Surrogate-model predictions

Ga₂Te₅(100) [I4/m] deposited on MnTe(0001) [P6₃/mmc] | ML-estimated r2SCAN+rVV10 | work of separation per unit area 0.6 J m-2
Pnnm Ti2Se(010) on P-3m1 TiTe2(0001) | ML-estimated r2SCAN+rVV10 | work of separation per unit area 1.3 J m-2
Ag₃Sn(001) [Pmmn] deposited on Rb₂HgO₂(110) [I4/mmm] | ML-estimated r2SCAN+rVV10 (remark: this method failed a lab check: work of separation) | work of separation per unit area 0.6 J m-2
GaP(111)A [F4̄3m] deposited on ThO₂(111) [Fm3̄m] | ML-estimated r2SCAN+rVV10 | work of separation per unit area 1.3 J m-2
FeAl₆(001) [Cmcm] deposited on Sr(101̄0) [P6₃/mmc] | ML-estimated r2SCAN+rVV10 | work of separation per unit area 1.8 J m-2
TiAl₃(001) [I4/mmm] deposited on FeSe₂(101) [Pnnm] | ML-estimated r2SCAN+rVV10 (remark: this method failed a lab check: work of separation) | work of separation per unit area 2.3 J m-2
Li₂Se(110) [Fm3̄m] deposited on Ca₂Nb₂O₇(110) [Fd3̄m] | ML-estimated r2SCAN+rVV10 | work of separation per unit area 0.5 J m-2
Ni₃Se₂(011̄2) [R32] deposited on InAs(100) [F4̄3m] | ML-estimated r2SCAN+rVV10 (remark: this method failed a lab check: work of separation) | work of separation per unit area 1.6 J m-2